Estimated by a model fitted to DFT

estimated HSE run on alpha-quartz SiO2 (P3221), N on O's site next to interstitial Cu finished: association energy (positive means attraction) for p-type limit, EF = Ev = -0.63 eV
ML-predicted HSE run on corundum Al2O3 (R-3c, rhombohedral), Au hopping between interstitial positions, q = +3 finished: migration barrier = 3.04 eV
estimated r²SCAN run on fcc Rh (Fm-3m, cubic), F hopping between interstitial positions finished: migration barrier = 0.64 eV
surrogate HSE run on CaF2 (Fm-3m, cubic), complex formed by a Co interstitial and a Be interstitial finished: association energy (positive means attraction) for (Be_i–Co_i) (q = 0) from Be_i (q = 0) + Co_i (q = 0) = 0.45 eV
surrogate r²SCAN run on Au (Fm-3m), Sn migration by the vacancy mechanism, fcc, on Au's site, paired with a vacancy of Au finished: migration barrier = 0.77 eV
ML-estimated HSE run on diamond-cubic Ge (Fd-3m, cubic), complex formed by a Cl interstitial and a Bi substitutional finished: association energy (positive means attraction) for n-type limit, EF = Ec = 0.41 eV
ML-r²SCAN run on rutile TiO2 (P42/mnm, tetragonal), Cr hopping between interstitial positions, q = +1 finished: migration barrier = 1.01 eV
ML-estimated HSE run on wurtzite AlN (P63mc, hexagonal), complex formed by Al-site Zr and Al-site Ta finished: association energy (positive means attraction) for (Ta_Al–Zr_Al) (q = -2) from Ta_Al (q = -1) + Zr_Al (q = -1) = 1.49 eV
estimated HSE run on cubic BN, complex formed by a Co interstitial and B-site Mg finished: association energy (positive means attraction) for (Mg_B–Co_i) (q = -1) from Mg_B (q = -1) + Co_i (q = 0) = 0.83 eV
ML-r²SCAN run on Y3Al5O12 (Ia-3d), Ge migration by the interstitial mechanism, garnet, charge -2 finished: migration barrier = 0.82 eV
ML-HSE run on wurtzite GaN (P63mc), Zn on Ga's site next to interstitial Fe (remark: shallow levels aren't counted) finished: trap level Et − Ev (2+/1+) = 0.43 eV
estimated HSE run on alpha-SnO, complex formed by the Sn vacancy and Sn-site Ti finished: association energy (positive means attraction) for (Ti_Sn–V_Sn) (q = -1) from Ti_Sn (q = 0) + V_Sn (q = -2) + h⁺ = 0.21 eV